Task: estimate the ML-r2SCAN meta-GGA result for KGaF4 [P21/m].
Answer: low-frequency dielectric constant 6.12

Task: estimate the ML-HSEsol result for monoclinic CdAlSbTe [Cc, No. 9].
Answer: low-frequency dielectric constant 11.0

Q: What does ML-r2SCAN meta-GGA give for triclinic Tb7Sn3B3O21 [P-1, No. 2]?
A: The low-frequency dielectric constant is 14.6.

Q: What does ML-r2SCAN meta-GGA give for triclinic CeHf3O8 [P1, No. 1]?
A: The low-frequency dielectric constant is 26.0.

Q: What does ML-r2SCANh give for LaYbO3 [Pnma]?
A: The low-frequency dielectric constant is 26.1.

Q: What does ML-r2SCAN meta-GGA give for tetragonal Ag2MgSiO4 [I-4, No. 82]?
A: The low-frequency dielectric constant is 9.2.

Task: estimate the ML-r2SCAN and r2SCAN+rVV10 result for trigonal ordered Sn0.8Ge0.2Te0.4Se1.6 [P3_221, No. 154].
Answer: low-frequency dielectric constant 14.1

Q: What does ML-r2SCAN+U and HSE06 give for cubic DyNiBi [F-43m, No. 216]?
A: The low-frequency dielectric constant is 20.0.

Task: estimate the ML-r2SCAN and HSE06 result for TlFeO(CO3) [Pca21].
Answer: low-frequency dielectric constant 14.6

Task: estimate the ML-r2SCAN meta-GGA result for rhombohedral SrInSi4AuO11 [R-3m, No. 166].
Answer: low-frequency dielectric constant 7.0

Task: estimate the ML-r2SCAN+U, with HSE06's ε∞ result for triclinic NaBa3MgFeSi4O14 [P1, No. 1].
Answer: low-frequency dielectric constant 8.6

Task: estimate the ML-r2SCAN and r2SCAN+rVV10 result for monoclinic RbNdGeS4 [P2_1, No. 4].
Answer: low-frequency dielectric constant 9.3

Task: estimate the ML-r2SCAN and HSE06 result for monoclinic Cs2Na2IrO4 [C2/m, No. 12].
Answer: low-frequency dielectric constant 8.9

Task: estimate the ML-r2SCAN+U and HSE06 result for tetragonal CaGe2P2 [P4_2mc, No. 105].
Answer: low-frequency dielectric constant 17.7

Q: What does ML-r2SCAN+U and HSE06 give for tetragonal PtCrMoO6 [P4_2nm, No. 102]?
A: The low-frequency dielectric constant is 19.1.

Task: estimate the ML-PBEsol+U result for triclinic Li3CuF12 [P-1, No. 2].
Answer: low-frequency dielectric constant 9.5

Q: What does ML-r2SCAN meta-GGA give for tetragonal Zn3CaSe4 [I-42m, No. 121]?
A: The low-frequency dielectric constant is 9.4.

Task: estimate the ML-r2SCAN meta-GGA result for cubic sodium monosulfide [Fm-3m, No. 225].
Answer: low-frequency dielectric constant 5.97

Q: What does ML-r2SCAN meta-GGA give for triclinic TaZnCdInN4 [P1, No. 1]?
A: The low-frequency dielectric constant is 12.6.

Q: What does ML-r2SCAN meta-GGA give for orthorhombic BaSbCuSe3 [Cmcm, No. 63]?
A: The low-frequency dielectric constant is 83.

Q: What does ML-r2SCAN and r2SCAN+rVV10 give for monoclinic CsAcSnS4 [P2_1/m, No. 11]?
A: The low-frequency dielectric constant is 10.5.

Q: What does ML-r2SCAN+U and HSE06 give for Ca6MgMo3F26 [Cc]?
A: The low-frequency dielectric constant is 7.4.

Task: estimate the ML-r2SCAN meta-GGA result for orthorhombic Ca2SnS3 [Immm, No. 71].
Answer: low-frequency dielectric constant 62.3

Task: estimate the ML-r2SCAN+U result for monoclinic Cu2RhVO6 [P2_1/c, No. 14].
Answer: low-frequency dielectric constant 42.5

Q: What does ML-r2SCANh give for orthorhombic Mg8CdHg3Se12 [Cmc2_1, No. 36]?
A: The low-frequency dielectric constant is 9.2.

Task: estimate the ML-r2SCAN meta-GGA result for rhombohedral K2Ra3V2ZnO10 [R-3m, No. 166].
Answer: low-frequency dielectric constant 15.0

Task: estimate the ML-r2SCAN and r2SCAN+rVV10 result for BiSCl [Pnma].
Answer: low-frequency dielectric constant 38.9

Q: What does ML-r2SCAN+U and HSE06 give for RbCuCoO2 [P2/c]?
A: The low-frequency dielectric constant is 7.2.

Task: estimate the ML-HSE06 hybrid DFT result for BaMoNF5 [P21].
Answer: low-frequency dielectric constant 8.0

Task: estimate the ML-r2SCAN meta-GGA result for cubic Ca3CdS4 [P-43m, No. 215].
Answer: low-frequency dielectric constant 6.7

Q: What does ML-r2SCANh give for monoclinic LaSc2V3Mo3S12O6 [Cc, No. 9]?
A: The low-frequency dielectric constant is 16.7.

Q: What does ML-r2SCAN and r2SCAN+rVV10 give for orthorhombic Ag2GeSe2S [Cmc2_1, No. 36]?
A: The low-frequency dielectric constant is 11.8.